# Output of a DFT surrogate for known or invented materials (not simulated directly)

Compound; Space group; System; Method; Remark; Result
amorphous Si0.96Mg0.04O1.425N0.356; -; -; ML-r²SCAN with HSE06's shift; "a learned potential made the glass; this method failed a lab check"; estimated Tauc band gap 5.84 eV
hexagonal MoSe2(0001) covered by hexagonal Zn(0001); -; -; ML-r²SCAN+rVV10 with HSE06 band edges; this method failed a lab check; n-type SBH 0.44 eV
orthorhombic ordered Cs0.5Rb0.5VSnBr6; P212121, no. 19; -; ML-r²SCAN+U; -; m_h* 4.1 m_e
amorphous As83La17 oxynitride with 23% N; -; -; ML-hybrid DFT (HSE06); a learned potential made the glass; estimated E_g (with band tails) 3.60 eV
orthorhombic F6Mg2Zn; Pnnm, no. 58; diffusion of interstitial F, ion charge: -1, path: the easiest; ML-HSE06 on a learned potential's paths; -; migration barrier 0.09 eV
cubic SrS(100) deposited on cubic CsPbCl3(110), coincidence cell 2; -; -; ML-r²SCAN+rVV10; this method failed a lab check; separation work 0.43 J/m²
monoclinic Be2CuIrO6; P21/c, no. 14; -; ML-r²SCAN+U; -; enthalpy of formation -1.59 eV atom⁻¹
monoclinic BaO8P2W; C2/m, no. 12; -; ML-r²SCAN+U, with HSE06's ε∞; -; static relative permittivity 11.0
monoclinic ordered Zn0.5Mg0.5SiO3 (11-3); P21/c, no. 14; -; ML-DFT (r2SCAN); -; E_vac − E_VBM 7.31 eV
a-SiO2/a-HfO2 (oxide layer: 75% W + 25% P); -; -; ML-DFT (r2SCAN); "a learned potential made the glass; this method failed a lab check; the HfO2 is largely crystalline"; ΔV_T -0.269 V
monoclinic Cr5H2Li3O40S10; C2/c, no. 15; -; ML-DFT (r2SCAN); -; m_h* 15.8 m_e
Li2TbScTe4; P2/m; (201) surface; ML-r²SCAN+rVV10; 4f levels left out; E_vac − E_VBM 5.09 eV